Calculated results with some random noise added

approximate HSE06 gives the Mg_Hf substitutional defect and Si at a site normally held by Hf side by side in monoclinic HfO2 (remark: the host may rearrange around Mg_Hf–Si_Hf(+1); a lower state of Mg_Hf–Si_Hf(+1) may be missing; the host may rearrange around Mg_Hf–Si_Hf(0)) a ε(+1/0) − E_V of 0.93 eV.
approximate HSE06 predicts that a C atom occupying a Si site paired with F substituting for C in 4H-SiC has a ε(+2/+1) above the valence band maximum of 1.97 eV.
approximate HSE06 predicts that a scandium atom occupying a zirconium site beside niobium at a zirconium site in baddeleyite (ZrO2) has a ε(0/-1) above the valence band maximum of 4.19 eV.